Estimates for ideal, clean interfaces

[surrogate r2SCAN+rVV10] CoAl(110)/ZrN(110) (rock salt type) interface (remark: this method has passed no lab check, and failed one on pairs that react): work of interfacial separation per unit area = 3.23 J m⁻²
[surrogate r2SCAN+rVV10] cubic LaH2(110) on a tetragonal CuInSe2(110) substrate (remark: this method failed a lab check: work of separation): interface separation energy = 1.97 J m⁻²
[surrogate r2SCAN+rVV10] tetragonal MoO2(101) on a cubic CoAl(110) substrate: interface separation energy = 2.55 J m⁻²
[surrogate r2SCAN+rVV10] La(111)/HfN(110) (rock salt type) interface (remark: this method has passed no lab check, and failed one on pairs that react): work of interfacial separation per unit area = 3.14 J m⁻²
[surrogate r2SCAN+rVV10] Co(0001)/YPO4(100) (zircon type) interface (remark: this method failed a lab check: a work of adhesion's change between two substrates): work of interfacial separation per unit area = 0.82 J m⁻²
[surrogate r2SCAN+rVV10] Co(0001)/LaAlO3(10−10) (rhombohedral perovskite type) interface (remark: this method failed a lab check: a work of adhesion's change between two substrates): work of interfacial separation per unit area = 1.24 J m⁻²
[surrogate r2SCAN+rVV10] monoclinic NbSb2(10-1) on a hexagonal Mg(0001) substrate: interface separation energy = 1.12 J m⁻²
[surrogate r2SCAN+rVV10] Al(111)/C-ended Ti3AlC(001) (antiperovskite type) interface (remark: this method has passed no lab check, and failed one on pairs that react): work of interfacial separation per unit area = 2.69 J m⁻²
[surrogate r2SCAN+rVV10] cubic Ge(110) on an orthorhombic LaGaO3(001) substrate: interface separation energy = 1.18 J m⁻²
[surrogate r2SCAN+rVV10] hexagonal MoSe2(0001) on a cubic AgBr(110) substrate: interface separation energy = 0.4 J m⁻²
[surrogate r2SCAN+rVV10] B2 LiTl(100) on an orthorhombic Ru2Si(100) substrate: interface separation energy = 2.72 J m⁻²
[surrogate r2SCAN+rVV10] I4/mcm Ir3Si(110) on P63/mmc Hf(0001): interface separation energy = 6.62 J m⁻²
[surrogate r2SCAN+rVV10] trigonal SnSe2(0001) on a tetragonal BaTe3(100) substrate: interface separation energy = 0.2 J m⁻²
[surrogate r2SCAN+rVV10] Fd-3m SrPd2(100) on Cmcm InBr(010) (remark: this method failed a lab check: work of separation): interface separation energy = 1.51 J m⁻²
[surrogate r2SCAN+rVV10] tetragonal CoPt(101) on a face-centered cubic Pt(100) substrate: interface separation energy = 4.03 J m⁻²
[surrogate r2SCAN+rVV10] tetragonal Y2BiO2(101) on a B2 NdZn(100) substrate: interface separation energy = 1.87 J m⁻²
[surrogate r2SCAN+rVV10] tetragonal FeNi(100) on a tetragonal Mo3B2(201) substrate: interface separation energy = 4.48 J m⁻²
[surrogate r2SCAN+rVV10] AlB2-type ThNi2(10-10) on a trigonal AgScSe2(10-12) substrate (remark: this method failed a lab check: work of separation): interface separation energy = 2.03 J m⁻²
[surrogate r2SCAN+rVV10] orthorhombic MoP2(010) on a rhombohedral Ga2O3(10-11) substrate (remark: this method failed a lab check: work of separation): interface separation energy = 1.39 J m⁻²
[surrogate r2SCAN+rVV10] cubic NiMnSb(111) on a β-BaB2O4(11-20) substrate (remark: this method failed a lab check: work of separation): interface separation energy = 1.1 J m⁻²
[surrogate r2SCAN+rVV10] D019 Ti3Al(10-10) on a cubic PbS(100) substrate (remark: this method failed a lab check: work of separation): interface separation energy = 2.69 J m⁻²
[surrogate r2SCAN+rVV10] triclinic Bi4O7(010) on an orthorhombic Ag3AsS4(010) substrate: interface separation energy = 0.39 J m⁻²
[surrogate r2SCAN+rVV10] monoclinic TiO(001) on a tetragonal TiAl3(112) substrate: interface separation energy = 2.28 J m⁻²
[surrogate r2SCAN+rVV10] pyrochlore Bi2Ru2O7(111) on a hexagonal C(0001) substrate: interface separation energy = 0.49 J m⁻²